Neural-network predictions:

* aluminum silicon yttrium scandium oxynitride glass (Al$_{0.53}$Si$_{0.33}$Y$_{0.07}$Sc$_{0.07}$O$_{1.013}$N$_{0.434}$): ML-DFT (r2SCAN) (remark: a learned potential made the glass) ΔE$_{f}$ -2.52 eV per atom
* gallium tantalum yttrium oxynitride glass (Ga$_{0.66}$Ta$_{0.26}$Y$_{0.08}$O$_{1.173}$N$_{0.391}$): ML-DFT (r2SCAN) (remark: a learned potential made the glass) ΔE$_{f}$ -2.12 eV per atom
* Y$_{0.48}$Al$_{0.29}$Si$_{0.23}$O$_{x}$ glass: ML-DFT (r2SCAN) (remark: a learned potential made the glass) ΔE$_{f}$ -3.42 eV per atom
* La$_{0.55}$Si$_{0.45}$O$_{x}$ glass: ML-DFT (r2SCAN) (remark: a learned potential made the glass) ΔE$_{f}$ -3.41 eV per atom
* In–As–Sb–Se–S glass (9 at.% In, 11 at.% As, 23 at.% Sb, 5 at.% Se and 52 at.% S): ML-r2SCAN+D3 (remark: a learned potential made the glass) ΔE$_{f}$ -0.28 eV per atom
* amorphous Ru63Si37 oxynitride with 22% N: ML-DFT (r2SCAN) (remark: a learned potential made the glass) ΔE$_{f}$ -1.93 eV per atom
* Al–As–Sb–Te–Se glass (10 at.% Al, 48 at.% As, 5 at.% Sb, 11 at.% Te and 26 at.% Se): ML-r2SCAN+D3 (remark: a learned potential made the glass) ΔE$_{f}$ -0.12 eV per atom
* La$_{0.4}$Al$_{0.38}$Si$_{0.22}$O$_{x}$ glass: ML-DFT (r2SCAN) (remark: a learned potential made the glass) ΔE$_{f}$ -3.36 eV per atom
* Si$_{0.66}$La$_{0.26}$Al$_{0.08}$O$_{x}$ glass: ML-DFT (r2SCAN) (remark: a learned potential made the glass) ΔE$_{f}$ -3.16 eV per atom
* Sn–Se glass (11 at.% Sn and 89 at.% Se): ML-r2SCAN+D3 (remark: a learned potential made the glass) ΔE$_{f}$ 0.00 eV per atom
* amorphous Si22S8Se70: ML-r2SCAN+D3 (remark: a learned potential made the glass) ΔE$_{f}$ -0.26 eV per atom
* Si$_{0.39}$Al$_{0.3}$Y$_{0.18}$Ti$_{0.13}$O$_{x}$ glass: ML-DFT (r2SCAN) (remark: a learned potential made the glass) ΔE$_{f}$ -3.17 eV per atom